| Crystal | Space group | Case | Functional | Remark | Result |
|---|---|---|---|---|---|
| Sc$_{2}$TaCo$_{9}$ | No. 123 | - | ML-DFT-r2SCAN | - | predicted E$_{gap}$ 0.00 eV |
| Mg$_{4}$Ti$_{2}$Zn$_{4}$GaPt | No. 216 | - | ML-DFT-r2SCAN | - | ħω_p 2.58 eV |
| InP | P63mc | interstitial H | an ML model of the study of a defect (r²SCAN+rVV10, against HSE06's band edges) | further charges may be stable | defect formation energy at mid-gap under the most favorable growth conditions 1.73 eV |
| a-SiO$_{2}$/a-HfO$_{2}$ heterostructure with a ternary oxide interlayer of 75 cation% Ac and 25 cation% Ga | - | - | ML-DFT-r2SCAN | a learned potential made the glass; this method failed a lab check; the HfO2 is largely crystalline | shift in threshold voltage -0.498 V |